Rb2K12Se7 (space group P-6); ML-r2SCAN and r2SCAN+rVV10; electronic part of the relative permittivity (εel): 3.4